Neural-network predictions for materials that may not exist

Q: What does ML-DFT (r2SCAN) give for amorphous SiO2/HfO2 with an oxide layer of 75% Sc and 25% Ge (remark: a learned potential made the glass; this method failed a lab check; the HfO2 is largely crystalline)?
A: The threshold shift is -0.119 V.

Q: What does ML-r²SCAN+rVV10 give for Se₉H₁₀OF₂NPd (space group P1̄, #2)?
A: The energy of formation is -0.49 eV per atom.

Q: What does ML-r²SCAN+rVV10 give for TiS₃ monolayer on a Pt₃Sn(111) electrode?
A: The unrelaxed work of separation is 1.13 J/m².

Task: estimate the ML-r²SCAN+rVV10 result for the (210) surface of Ga5As3Se3 (space group Pna21).
Answer: ionization potential 5.68 eV